Surrogate-model predictions for materials that may not exist

Task: estimate the ML-r2SCAN result for GdIrO5 [C2/c].
Answer: interband contribution to ε2 at 5 eV 2.60

Task: estimate the ML-r²SCAN+rVV10 result for amorphous hafnium zirconium aluminum silicon oxide (Hf0.32Zr0.32Al0.21Si0.15O1.895) (remark: a learned potential made the glass).
Answer: average cation coordination 5.67

Q: What does ML-r2SCAN give for a (100) slab of GaIrTiMg [F-43m, #216]?
A: The mean tensile surface stress (τ11 + τ22)/2 is 3.05 N/m.

Q: What does ML-r2SCAN give for Am2SnS5 [Pbam]?
A: The Pugh's ductility index (B/G) is 1.94.

Task: estimate the ML-r2SCAN result for MgSc2LaO [P4/mmm, #123].
Answer: interband contribution to ε2 at 1.25 eV 23.6

Q: What does ML-r2SCAN give for SnLuLaGeSe5 [P-1, #2]?
A: The absolute infrared intensity of the most intense band is 493 km/mol.

Q: What does ML-r2SCAN give for Ag3Zn4MgCa2 [R3m, #160]?
A: The longitudinal speed of sound is 3.72 km s⁻¹.

Q: What does ML-r²SCAN shifted to the HSE06 gap give for GaRaClO6 [P312, #149]?
A: The index of refraction n for 589 nm light is 1.76.